AgCdCuSe$_4$Si (I$\bar{4}$, no. 82), substitutional F impurity at the Se site ($\mathrm{F_{Se}}$)
functional: ML-DD-RSH-CAM
remark: further charges may be stable
ε(+1/0) − E$_v$: 1.82 eV

ordered Mg$_{0.5}$Cd$_{0.5}$O (Cm, no. 8), substitutional Gd impurity at the Mg site ($\mathrm{Gd_{Mg}}$), optimal growth conditions for forming the defect
functional: ML-r2SCAN with HSE06 band edges
remark: further charges may be stable
formation energy ΔE$_f$ with the Fermi level at the center of the bandgap: -0.63 eV

CdO$_6$Sb$_2$ (P4$_2$/mnm, no. 136)
functional: ML-r2SCAN meta-GGA
K$_0$: 184 GPa

NaPaPbS$_4$ (Imma, no. 74)
functional: ML-r2SCAN+rVV10
m$_h$: 1.03 m₀

LiF(100) on top of AlGaAs$_2$(100) [zincblende (110)]
functional: ML-r2SCAN+rVV10
remark: this method failed a lab check
work of separation: 0.39 J/m2

amorphous C41Si30N23H6 at 2.088 g/cm³
functional: ML-r2SCAN+rVV10
remark: a learned potential made the glass
formation energy E$_f$: -0.02 eV atom⁻¹

PdS$_8$Sn$_2$Sr$_2$ (C2/m, no. 12)
functional: ML-r2SCAN meta-GGA
low-frequency dielectric constant: 13.7

Ca8Dy2GeRh2O16 (R-3c), at 300 K
functional: ML-r2SCAN meta-GGA
isotope-pure lattice thermal conductivity (LTC): 2.30 W/m·K